# Output of a DFT surrogate for known or invented materials (not simulated directly)

RhSbSe (Pca2_1) | ML-r2SCAN | effective hole mass 0.47 mₑ
NiGe on a ZnO (0001) substrate | ML-r2SCAN with HSE06 band edges (remark: this method failed a lab check) | electron barrier height 0.17 eV
Mn in Al at 500 K | ML-r2SCAN | Gibbs free energy of grain boundary segregation -0.10 eV
amorphous SiO2/HfO2 with an oxide layer of 75% In and 25% Bi | ML-r2SCAN (remark: a learned potential made the glass; this method failed a lab check; the HfO2 is largely crystalline) | threshold voltage shift ΔVth -0.348 V
Be2(BO3)H (P21212), (011) surface, from the bulk band edges | ML-HSE06 | ionization potential (IP) 8.56 eV
hafnium (Hf) (P6_3/mmc), Ir at infinite dilution | ML-r2SCAN | solution enthalpy referenced to the pure solute element -0.38 eV
PdBi2 on a CdZnTe2 (001) substrate | ML-r2SCAN | interfacial energy σ 0.56 J/m²
Cu3IrO5 (P6_3/mmc) | ML-r2SCAN | estimated energy band gap 0.00 eV
CaxPb1−xHfO3 (x = 0.5)–SrZrxHf1−xO3 (x = 0.75) heterointerface (substrate: LaAl0.75Sc0.25O3(001)) | an ML model of a dielectric-dependent hybrid + spin-orbit coupling (remark: this method failed a lab check) | ΔEv (Ca0.5Pb0.5HfO3 relative to SrZr0.75Hf0.25O3) 1.60 eV
cesium tin bromide (CsSnBr3) (Pnma), neutral vacancy on the bromine sublattice, bromine-rich environment | ML-r2SCAN+rVV10 | defect formation enthalpy ΔHf 2.87 eV
MnLi5(PO4)6 (Cmcm) | ML-r2SCAN+U | estimated energy band gap 0.12 eV
Rb2AgTlI4 (Cmmm) | ML-r2SCAN+rVV10 | effective hole mass 1.15 mₑ